{"formula": "P6/mmm LaZn5(10-10) on P63/mmc CuS(0001)", "xc": "ML-r2SCAN+rVV10", "remark": "this method failed a lab check", "work of interfacial separation [J m-2]": 2.60}
{"formula": "Fe66Ni17Nb10C7 amorphous alloy", "xc": "ML-r2SCAN", "remark": "a learned potential made the glass", "density ρ [g/cm3]": 7.91}
{"formula": "Ni(001) on TiO2-terminated cubic perovskite-structured BaTiO3(001)", "xc": "ML-r2SCAN+rVV10 with HSE06 band edges", "n-SBH [eV]": 0.14}
{"formula": "InP2", "sg": "P21/c", "case": "neutral indium monovacancy, In-rich", "xc": "ML-r2SCAN", "formation enthalpy [eV]": 2.86}
{"formula": "ordered Hf0.5Ti0.5Sc", "sg": "P63/mmc", "xc": "ML-r2SCAN", "G-modulus [GPa]": 44.8}
{"formula": "amorphous 77.9HfO2-16.3Ga2O3-5.8SiO2 (mol%)", "xc": "ML-r2SCAN+rVV10", "remark": "a learned potential made the glass", "E_form [eV per atom]": -3.26}
{"formula": "PtIrSe4", "sg": "P31c", "xc": "ML-r2SCAN+rVV10", "compression modulus [GPa]": 61}
{"formula": "MgRuSbO6", "sg": "P63mc", "xc": "ML-r2SCAN", "optical dielectric constant": 6.10}
{"formula": "Sr2Nb2O7 (strontium pyroniobate)", "sg": "Fd-3m", "xc": "ML-r2SCAN", "remark": "without LO-TO splitting", "highest phonon wavenumber at q = 0 (without LO–TO splitting) [cm⁻¹]": 853}
{"formula": "In2Hf(SeO3)2F2", "sg": "Cmce", "case": "oxygen monovacancy", "xc": "ML-HSE06", "remark": "further charges may be stable", "E(+1/0) - E_VBM [eV]": 1.74}
{"formula": "Mn2GeO5", "sg": "C2/c", "xc": "ML-r2SCAN+U", "formation energy from the elements [eV per atom]": -1.93}
{"formula": "Fe13Si2(22-1) surface", "sg": "P-1", "xc": "ML-r2SCAN", "surface energy γ [J m-2]": 2.39}
{"formula": "Se in Al at 650 K", "xc": "ML-r2SCAN", "free energy of solute segregation to grain boundaries [eV]": -0.89}
{"formula": "In2AsP covered by Ti0.8Tm0.2O1.9", "xc": "ML-r2SCAN with hybrid band edges", "remark": "a learned potential made the glass; this method failed a lab check; 4f levels left out", "Ec(Ti0.8Tm0.2O1.9) - Ec(In2AsP) [eV]": 1.73}
{"formula": "ScHoPdSb", "sg": "Cm", "xc": "ML-r2SCAN", "G-modulus [GPa]": 38.2}
{"formula": "Zr7NbAg2Te16", "sg": "F-43m", "xc": "ML-HSE06", "estimated electronic band gap [eV]": 0.00}
{"formula": "Ba4SnS5", "sg": "I4/m", "case": "temperature: 300", "xc": "ML-r2SCAN+rVV10", "isotropic average of the lattice thermal conductivity tensor at 300 K without isotopic disorder (phonon Boltzmann equation, r2SCAN meta-GGA) [W m⁻¹ K⁻¹]": 1.52}
{"formula": "Na2Li2Gd3Ga3Br22", "sg": "C2221", "xc": "ML-r2SCAN+rVV10", "effective mass of electrons [m_0]": 23.0}
{"formula": "LiTeF5", "sg": "Cccm", "xc": "ML-r2SCAN", "optical dielectric constant": 2.32}
{"formula": "TlAuO2(101) surface", "sg": "Imma", "xc": "ML-r2SCAN", "r²SCAN adsorption energy of NH3 [eV]": -1.19}
{"formula": "Mg2Hf3O3(0001) surface", "sg": "P63/mmc", "xc": "ML-r2SCAN", "surface energy γ [J m-2]": 1.33}
{"formula": "amorphous 50.4Ta2O5-31.6HfO2-18BaO (mol%)", "xc": "ML-r2SCAN", "remark": "a learned potential made the glass", "static dielectric constant ε0": 17.7}
{"formula": "ordered Sn0.5Ge0.5Te(010) surface", "sg": "Pm", "xc": "an ML model of the study of adsorption in HSE06 (starting from r2SCAN+rVV10's structures)", "adsorption energy E_ads of S at the HSE06 level [eV]": 0.62}
{"formula": "LiSbO2", "sg": "P21", "xc": "ML-r2SCAN", "αV/3 at 300 K [ppm/°C]": 17.5}
{"formula": "Na3SiNp2N6", "sg": "P2/m", "xc": "ML-HSE06", "estimated electronic band gap [eV]": 1.80}
{"formula": "film of rhombohedral MgCN2(11-20) on rhombohedral Sr3P2O8(01-15)", "xc": "ML-r2SCAN+rVV10", "remark": "this method failed a lab check", "work of interfacial separation [J m-2]": 1.03}
{"formula": "SrPdSbO6(0001) surface", "sg": "P312", "xc": "ML-r2SCAN", "vacuum work function [eV]": 4.20}
{"formula": "monolayer PdS2 on IrTe2", "xc": "ML-r2SCAN+rVV10", "rigid work of separation [J m-2]": 0.31}
{"formula": "Ti3TaN4", "sg": "Pm-3m", "xc": "ML-r2SCAN", "intrinsic resistivity at 300 K [μΩ cm]": 21.0}
{"formula": "V(110) on CrB-structured TaB(111)", "xc": "ML-r2SCAN+rVV10", "remark": "this method failed a lab check", "work of separation (WoS) [J m-2]": 5.26}
{"formula": "Y3Pt8In", "sg": "R3m", "xc": "ML-r2SCAN", "ωp [eV]": 3.18}
{"formula": "interface of AlP with MgSe0.9375Te0.0625 on a (110) GaSb substrate", "xc": "ML-HSE06 + SOC", "remark": "this method failed a lab check", "Ec(MgSe0.9375Te0.0625) - Ec(AlP) [eV]": 0.63}